Machine-learning estimates, not calculations

{"compound": "Cu2O", "space_group": "Pn-3m", "system": "Nb on Cu's site next to interstitial O", "method": "estimated hybrid DFT (HSE06)", "binding energy (positive if they attract) (Nb_Cu(+1) + O_i(-1) → Nb_Cu–O_i(0)) [eV]": 2.25}
{"compound": "beta-Ga2O3", "system": "pair made of a zinc-on-gallium substitution and a tungsten-on-gallium substitution", "method": "estimated hybrid DFT (HSE06)", "binding energy (positive if they attract) (W_Ga(0) + Zn_Ga(-1) → W_Ga–Zn_Ga(-1)) [eV]": 0.06}